Compound  Space group  Theory  Debye temperature of the mean phonon frequency [K]
Bi2MgIrO6  P21/c  ML-DFT (r2SCAN)  592